At the ML-DFT-r2SCAN level, ordered Ru₇W₀.₅Mo₀.₅ [Cmmm, no. 65] shows an unscreened plasma frequency of 6.20 eV.
According to ML-r2SCAN with HSE06's shift, amorphous Al47Ta11Te42 (remark: a learned potential made the glass; this method failed a lab check) has an estimated Tauc gap of 1.53 eV.
At the ML-r2SCAN with HSE06 band edges level, a NiP/SiGe(001) Schottky junction (remark: this method failed a lab check) shows an n-type Schottky barrier height of 0.72 eV.
At the ML-r2SCAN with HSE06's shift level, amorphous As36Se40Si24 (remark: a learned potential made the glass; this method failed a lab check) shows an estimated Tauc gap of 1.76 eV.
At the ML model of a learned potential level, a-Si₀.₇Sc₀.₁₄La₀.₁Y₀.₀₆O₁.₈₅ shows a density ρ of 3.00 g/cc.
At the ML-r2SCAN+rVV10 level, an IrAs₃(100) (Im3̄)/ZnCr₂O₄(100) (Fd3̄m) junction (remark: this method failed a lab check) shows a separation work of 1.67 J/m2.
At the ML-r2SCAN+rVV10 with HSE06 band edges level, a Mg vacancy in MgTiS₂ [P6₃/mmc, no. 194] (at the allowed chemical potentials that minimize its formation energy) (remark: further charges may be stable) shows an energy of defect formation with the Fermi level at the gap centre of -0.13 eV.
At the ML-DFT-r2SCAN level, Ca2Au7Sn [P-4m2] shows a formation energy of -0.46 eV per atom.
According to ML-r2SCAN+rVV10, a-Ge₀.₃₃Se₀.₅S₀.₁₇ (remark: a learned potential made the glass) has a modulus of elasticity of 15.8 GPa.
At the ML-r2SCAN+rVV10 level, a SrAu₂O₄(112) (I4₁/a)/As₂Te₃(100) (C2/m) junction (remark: this method failed a lab check) shows a separation work of 1.39 J/m2.
According to an ML model of a learned potential, a-U₀.₀₉Ge₀.₀₉Si₀.₀₉Se₀.₄₉S₀.₂₄ has a density ρ of 3.46 g/cc.
At the ML-r2SCAN+rVV10 with HSE06 band edges level, Fm-3m BaF2(111) on P-4m2 AlGaAs2(100) [zincblende (110)], fit 2 shows a valence band discontinuity ΔE_v (positive if higher in BaF₂) of -5.73 eV.
According to ML-r2SCAN+rVV10, Cs2LuYSi2S8 [C2] has a K_0 of 27.7 GPa.
According to ML-DFT-r2SCAN, a Ce₂ZrTa₃C₄(101) slab [C2/m, no. 12] has a γ_surf of 1.86 J/m2.
At the ML-r2SCAN+rVV10 level, Sr(111) on Ta2O5(111) (B-type pentoxide structure) (remark: this method failed a lab check) shows an ideal work of separation (W_sep) of 1.70 J/m2.
At the ML-DFT-HSE06 level, ordered In₀.₅Al₀.₅O [Ima2, no. 46] (remark: without LO-TO splitting) shows a highest phonon wavenumber at q = 0 (without LO–TO splitting) of 841 cm⁻¹.